Estimated by a model fitted to DFT

## polar orthorhombic HfO2 (Pca21), nearest-neighbor Na_Hf–La_Hf pair
ML-HSE06 hybrid DFT results
binding energy (positive if they attract) (La_Hf(-1) + Na_Hf(-3) → La_Hf–Na_Hf(-4)): -0.3 eV

## ZrHfO4 (Pc), nearest-neighbor Te_O–P_O pair, compositionally ordered alloy
surrogate HSE06 hybrid DFT results
remark: shallow levels aren't counted
transition level above valence band (+7/+5): 1.57 eV

## 4H-SiC (P63mc), C on Si's site next to Mo on C's site
ML-HSE06 hybrid DFT results
binding energy (positive if they attract) (C_Si(0) + Mo_C(+1) → C_Si–Mo_C(+1)): 2.13 eV

## low quartz (SiO2), nearest-neighbor S_O–Lu_Si pair
ML-HSE06 hybrid DFT results
remark: shallow levels aren't counted
transition level below conduction band (0/-1): 4.32 eV

## wurtzite GaN (P63mc), nearest-neighbor Mn_i–Si_Ga pair
ML-HSE06 hybrid DFT results
binding energy (positive if they attract) (Fermi level at the conduction band's bottom): 0.14 eV

## wurtzite AlN, nearest-neighbor Hf_Al–As_N pair
ML-predicted HSE06 hybrid DFT results
binding energy (positive if they attract) (As_N(+3) + Hf_Al(+1) → As_N–Hf_Al(+4)): -1.02 eV

## diamond-cubic Si, vacancy-assisted diffusion of substitutional ruthenium on silicon sites, q=+2
surrogate HSE06 hybrid DFT results
migration barrier: 2.05 eV

## β-Ga2O3 (C2/m), Ca on Ga's site next to interstitial F
surrogate HSE06 hybrid DFT results
remark: shallow levels aren't counted
transition level below conduction band (+1/0): 3.71 eV